## Rb3KTl2I6 (C2/m, monoclinic)
ML-r²SCAN+rVV10 results
electron effective mass m*: 0.6 m_e

## Ag2MgSnTe4 (I-42m), (101) surface
ML-DFT-r2SCAN results
ionization potential (IP): 5.4 eV

## FePd8Pt2 (C2/m, monoclinic)
ML-DFT-r2SCAN results
resistivity ρ at 300 K: 14 μΩ-cm

## Ho contact to c-BN(001)
ML-DFT-r2SCAN results
γ_int: 0.8 J/m²

## SrLaAlGeO6 (P4/nmm)
ML-DFT-r2SCAN results
electron effective mass m*: 0.5 m_e

## ScMg2Pd5 (I4/mmm, tetragonal), palladium vacancy (V_{Pd}) diffusion, path: the easiest
ML-r²SCAN on a learned potential's paths results
activation energy for migration: 0.9 eV

## PtIn2 contact to 4H-SiC(0001)
ML-DFT-r2SCAN results
γ_int: 1.8 J/m²

## BaRu2O6 (P-31m, trigonal)
ML-PBEsol+U results
high-frequency dielectric constant: 8

## BaAu2NbS4 (P31m, trigonal)
ML-DFT-r2SCAN results
ΔEf: -1.0 eV atom⁻¹

## TiBe2Si2 (R-3m)
ML-DFT-r2SCAN results
plasma frequency ωp: 3.9 eV

## Gd2O3(110) [Ia-3] covered by Ti3Al(0001) [P63/mmc]
ML-r²SCAN+rVV10 results
remark: this method failed a lab check
interfacial work of separation: 1.9 J/m²

## β-(AlxIn1−x)2O3 (x = 0.75)/β-(AlxGa1−x)2O3 (x = 0.375) heterostructure, strained to β-AlIn0.5Ga0.5O3 (010)
an ML model of a dielectric-dependent hybrid + SOC results
remark: this method failed a lab check
barrier height for electrons going from β-Al1.5In0.5O3 to β-Al0.75Ga1.25O3: -0.1 eV

## LiBeP (P4/nmm), Er on Li's site
ML-DFT-HSE06 results
remark: further charges may be stable; 4f levels left out
(+1/0) CTL above the VBM: 1.7 eV

## SrCaYBiO6 (P-1), (11-2) surface
ML-DFT-r2SCAN results
surface energy: 1.2 J/m²

## TbMg(111) [Pm-3m] contact on SrCN2(01-12) [R-3m]
ML-r²SCAN+rVV10 with HSE06 band edges results
remark: this method failed a lab check; 4f levels left out
Ec − EF at the interface: 0.8 eV

## amorphous Si0.8La0.2O1.9/Ge
ML-r²SCAN with hybrid band edges results
remark: a learned potential made the glass; this method failed a lab check
electron tunneling barrier: 4.0 eV

## SiGe2O6(10-11) surface (P6222, hexagonal)
ML-DFT-r2SCAN results
ionization potential (IP): 7.8 eV

## Zr2Rh2Pd (Immm, orthorhombic)
ML-DFT-r2SCAN results
estimated VBM–CBM gap: 0.0 eV

## Fe8Ir2Cu (C2/m), (100) surface
ML-DFT-r2SCAN results
work function Φ: 4.2 eV

## Pa3Nb2W5O25 (C2/c, monoclinic)
ML-DFT-HSE06 results
estimated VBM–CBM gap: 0.5 eV

## lithium hexathiohypodiphosphate (Li4P2S6) (P-3m1, trigonal), magnesium at the sulfur position (MgS)
ML-r²SCAN+rVV10 with HSE06 band edges results
remark: further charges may be stable
acceptor ionization energy (0/−1): 2.7 eV

## SrTmCu4GeO8 (P4/mmm, tetragonal)
ML-DFT-r2SCAN results
bulk modulus: 140 GPa

## La2NiGeO6(10-1) surface (P21/c, monoclinic), from the bulk band edges
ML-DFT-HSE06 results
ionization potential (IP): 6.6 eV

## SiNH (F-43m)
ML-DFT-r2SCAN results
hole effective mass mp*: 1.5 m_e

## SiGe(110) [F-43m] covered by Ba2SnO4(001) [I4/mmm]
ML-r²SCAN+rVV10 results
remark: this method failed a lab check
interfacial work of separation: 0.8 J/m²

## Fe7Si(221) surface (Pm-3, cubic)
ML-RPBE results
RPBE adsorption energy of OH: -0.8 eV

## ScPtGe (Imm2)
ML-DFT-r2SCAN results
bulk modulus: 144 GPa

## SrHfO3/AgTaxNb1−xO3 (x = 0.25) heterostructure, strained to NdGaO3 (001)
an ML model of a dielectric-dependent hybrid + SOC results
remark: this method failed a lab check
barrier height for electrons going from SrHfO3 to AgTa0.25Nb0.75O3: -2.8 eV

## ordered ZnTe0.25Se0.75 (I-42m, tetragonal), neutral vacancy on the selenium sublattice (VSe), Se-rich
ML-r²SCAN+rVV10 results
formation enthalpy: 3.9 eV

## amorphous Al2O3–crystalline HfTa interface
ML-DFT-r2SCAN results
remark: a learned potential made the glass; this method failed a lab check
effective metal work function: 3.7 eV

## CaAg2Al2 (P4/nmm, tetragonal)
ML-DFT-r2SCAN results
shear modulus of elasticity: 21 GPa

## Na3Ag5F8 (P21212, orthorhombic)
ML-DFT-r2SCAN results
hole effective mass mp*: 3 m_e